Output of a DFT surrogate for possibly hypothetical materials

Within ML-DFT (r2SCAN), a rhombohedral Ru4ZrSc3(10-14) slab (No. 166) is found to have a WF of 3.60 eV.
Within ML-r2SCAN+rVV10, cubic ScPt3(110) on a δ-Ni2Si(001) substrate, coincidence cell 4 (remark: this method failed a lab check) is found to have a work of separation per unit area of 4.34 J/m².
Within ML-DFT (r2SCAN), a film of crystalline TaCd on SiO2 (remark: a learned potential made the glass) is found to have a rigid work of separation of 1.08 J/m².
Within ML-RPBE, the (01-12) surface of Ru12B5 (R32) is found to have a RPBE ΔE_ads(*H) of -0.59 eV.
Ge(111) covered by NiBi2 was studied in ML-r2SCAN with HSE06 band edges (remark: this method failed a lab check), where its E_c − E_F at the interface equals 0.64 eV.
Within ML-r2SCAN+rVV10, quasi-harmonic to first order, orthorhombic Mg3BiTe2 (No. 71) is found to have an average linear CTE at 300 K (r2SCAN) of 16.6 10⁻⁶/K.
HfN on ZnTe(110) was studied in ML-DFT (r2SCAN), where its interface energy per unit area equals 1.11 J/m².
Bi in dilute solid solution in hexagonal lanthanum (La) (No. 194) was studied in ML-DFT (r2SCAN), where its enthalpy of dissolution of the solute from its elemental form equals -2.14 eV.